Estimates for ideal, clean interfaces

Pm-3m PrHg(111) on top of Im-3m Mo(111)
functional: ML-predicted r2SCAN+rVV10
ideal work of separation: 3.2 J/m2

I4/mcm CuAl₂(110) on top of P6₃/mmc Co(10-10)
functional: ML-predicted r2SCAN+rVV10
ideal work of separation: 4 J/m2

Pnma Co₂Si(001) on top of P2₁/c As₂Se₃(010)
functional: ML-predicted r2SCAN+rVV10
remark: this method failed a lab check: work of separation
ideal work of separation: 1.8 J/m2

Pm-3m NdHg(111) on top of P-3m1 HfS₂(0001)
functional: ML-predicted r2SCAN+rVV10
remark: this method failed a lab check: work of separation
ideal work of separation: 1.5 J/m2